Q: What does ML-r2SCAN shifted to the HSE06 gap give for ordered W0.75Mo0.25Te3O12 [Pccm, no. 49]?
A: The onset of direct absorption at 1 per μm is 3.52 eV.

Q: What does ML-r2SCAN+rVV10 shifted to the HSE06 gap give for Na2TlBr5 [I4mm]?
A: The onset of direct absorption at 1 per μm is 2.19 eV.

Q: What does ML-r2SCAN+rVV10 shifted to the HSE06 gap give for C10H13Cl2NO4 [P-1, no. 2]?
A: The onset of direct absorption at 1 per μm is 3.76 eV.

Task: estimate the ML-r2SCAN+U shifted to the HSE06 gap result for rubidium sodium chromium fluoride (Rb2NaCrF6) [I4/m, no. 87].
Answer: onset of direct absorption at 1 per μm 7.56 eV

Task: estimate the ML-r2SCAN+rVV10 shifted to the HSE06 gap result for Ag6 Al8 Bi6 Br24 I2 Te11 [C2, no. 5].
Answer: onset of direct absorption at 1 per μm 2.34 eV

Task: estimate the ML-r2SCAN+rVV10 shifted to the HSE06 gap result for C12H8OsN4 [C2/c, no. 15].
Answer: onset of direct absorption at 1 per μm 2.88 eV

Q: What does ML-r2SCAN+rVV10 shifted to the HSE06 gap give for cesium bismuth chloride (Cs3BiCl6) [P42/m, no. 84]?
A: The onset of direct absorption at 1 per μm is 4.87 eV.

Q: What does ML-r2SCAN+U shifted to the HSE06 gap give for manganese vanadium oxide (Mn2VO6) [P21/c, no. 14]?
A: The onset of direct absorption at 1 per μm is 1.87 eV.

Q: What does ML-r2SCAN shifted to the HSE06 gap give for Np1 O6 Sb1 [C2/m, no. 12]?
A: The onset of direct absorption at 1 per μm is 3.21 eV.

Q: What does ML-r2SCAN+rVV10 shifted to the HSE06 gap give for C4H3FClN3 [P21/c, no. 14]?
A: The onset of direct absorption at 1 per μm is 4.49 eV.

Q: What does ML-r2SCAN+U+rVV10 shifted to the HSE06 gap give for cesium cadmium vanadium chloride (CsCdVCl6) [C2, no. 5]?
A: The onset of direct absorption at 1 per μm is 3.33 eV.

Task: estimate the ML-r2SCAN shifted to the HSE06 gap result for francium aluminum hydride (FrAlH4) [F-43m, no. 216].
Answer: onset of direct absorption at 1 per μm 5.85 eV